# Approximate values from a learned model for possibly hypothetical materials (not first-principles results)

ML-r2SCAN+rVV10 run on cubic ScRh3(111) on top of tetragonal CuGaSe2(101) finished: interface dipole = -0.4 eV
ML-r2SCAN+rVV10 run on rhombohedral NiTiO3(0001) on top of cubic GaSb(110) finished: interface dipole = -0.4 eV
ML-r2SCAN+rVV10 run on rhombohedral RbSmS2(0001) on top of tetragonal Ga2Te5(100) finished: interface dipole = -2.6 eV
ML-r2SCAN+rVV10 run on rhombohedral Ni3Se2(01-12) on top of rhombohedral RbNdSe2(10-11) finished: interface dipole = 1.5 eV